Properties predicted by machine learning for materials that may not exist:

compound & space group & system & functional & remark & result \\
\hline
a-Si15Se72Te13 & - & - & ML-r2SCAN+rVV10 & a learned potential made the glass & Young's modulus of elasticity 13.0 GPa \\
Au7Ge3In2Sr6Zn6 & I4mm & neutral zinc vacancy, zinc chemical potential at its upper limit & ML-r2SCAN & - & defect formation energy 0.64 eV \\
O4PY & I4_1/amd & - & ML-r2SCAN & - & heat of formation -3.30 eV per atom \\
AgAlGe2O6 & C2/c & - & ML-r2SCAN & - & estimated band gap 2.02 eV \\
calcium cobalt silicide Ca2Co5Si4 & Fmmm & - & ML-r2SCAN & - & bulk modulus B0 124 GPa \\
Au2Mn3Si3 & P-43m & - & ML-r2SCAN & - & electrical resistivity at 300 K 73 micro-ohm cm \\
magnesium gallium selenide Mg3Ga2Se6 & C2 & - & ML-r2SCAN & - & estimated band gap 2.27 eV \\
Rh(001) in contact with zircon-type ZrSiO4(101) & - & - & ML-r2SCAN+rVV10 & this method failed a lab check & reversible work per unit area to separate the interface into two free surfaces 1.73 J/m2 \\
Pd(111) in contact with Mg-terminated cubic perovskite-type KMgF3(001) & - & - & ML-r2SCAN+rVV10 with HSE06 band edges & - & Schottky barrier to the conduction band 5.28 eV \\
Be2ZnSi3Te6Se3 & P21/m & - & ML-HSE06 with spin-orbit coupling & - & estimated band gap 1.48 eV \\
InAs/In0.4375Al0.1875Ga0.375As on InP(001) & - & - & ML-HSE06 + SOC & this method failed a lab check & valence band step from In0.4375Al0.1875Ga0.375As to InAs 0.23 eV \\
amorphous 62SiO2-29SrO-9HfO2 (mol%) & - & - & ML-r2SCAN+rVV10 & a learned potential made the glass & density (d) 3.63 g/cm³ \\
Y5Si3/BAs(110) contact & - & - & ML-r2SCAN with HSE06 band edges & this method failed a lab check & Schottky barrier to the conduction band 1.43 eV \\
NaYCu2O4 & I4/mmm & - & ML-r2SCAN+U & - & bulk modulus B0 138 GPa \\
strontium cobalt silver oxide Sr4Co9Ag2O15 & P-3m1 & neutral strontium vacancy, strontium chemical potential at its upper limit & ML-r2SCAN & - & defect formation energy 5.82 eV \\
Rh3Ir2Co intermetallic & P4/mmm & - & ML-r2SCAN & - & heat of formation 0.02 eV per atom \\